README: all listed values are machine-learned estimates of what the stated method would give and should not be cited as calculations or measurements. Some random noise has been added.

This section concerns the W interstitial at the plane of contact between TiC and Ge (111) (remark: an idealized interface), whose segregation energy (minimum dopant energy over interface sites minus its energy within the semiconductor) in ML-r²SCAN is about -3.9 eV.
For the Zr₆FeAl₂ (relaxed from COD 8104156)/Si (001) heterointerface hosting substitutional Sn (remark: an idealized interface), we find the ML-r²SCAN segregation energy (negative when the best interface site is more stable than a site inside the semiconductor) to be about -0.2 eV.
The best-site segregation energy obtained with ML-r²SCAN for Te occupying one Si site at the interface of Si (001) with an overlayer of NbAl₃ (remark: an idealized interface) is -1.05 eV.
Based on ML-HSE, the binding energy (energy released on pairing) for neutral pair from neutral constituents for an interstitial oxygen atom adjacent to substitutional gallium on the silicon site ($\mathrm{O_{i}}$–$\mathrm{Ga_{Si}}$) in zinc-blende SiGe (an ordered alloy) is estimated at 0.42 eV.
We consider the (Co_Hf + V_O) complex in tetragonal hafnium(IV) silicate (HfSiO₄) (I4₁/amd), for which the ML-HSE complex binding energy (neutral defects, positive = bound) is 4.49 eV.
The segregation energy (energy change on moving the dopant from inside the semiconductor to its most stable interface site) for interstitial Sc at the interface that SiGe (110) forms with Sc (remark: an idealized interface), according to ML-r²SCAN, is -2.49 eV.
For the pair binding energy (energy cost of separating the pair) for neutral pair from neutral constituents of a vacancy of In next to Sb on In's site in zinc-blende InP (F-43m), ML-HSE yields 2.35 eV.
If you need the solute segregation energy (energy with the dopant at its preferred interface site less that with it in the semiconductor) for W at an interstitial site at the interface between BaSi and Si (001) (remark: an idealized interface), ML-r²SCAN gives -1.2 eV.
The table lists the ML-r²SCAN bulk-to-interface transfer energy (dopant energy at the best interface site minus that in the semiconductor) for Zn on the Si sublattice placed at the Ti₅Sn₃-on-Si (001) interface (remark: an idealized interface) as -2.1 eV.
The short answer is that the ML-HSE binding energy of the complex for neutral defects (energy cost of separating the pair) for Ni_Ge-Sr_Ge in α-germanium is 1.5 eV.
[ML-HSE] The binding energy (positive if they attract) (between neutral defects) for the hafnium-tantalum pair (Hf_i–Ta_i) in silicon-I is about 1.6 eV.
The ML-HSE result for the complex binding energy (neutral defects, positive if bound) of an interstitial W atom paired with an interstitial Hf atom in diamond-cubic Ge is 1.18 eV.
According to ML-r2SCAN+rVV10, the relaxed work of separation (cost per unit area of detaching the film, with the impurity on the more favourable face) for In (101)/MoB₂ (10-14) (rhombohedral MoB₂ type) with F at an areal density of 7.5 nm^-2 between film and substrate (remark: this method has passed no lab check, and failed one on pairs that react) equals about 1.4 J m-2.
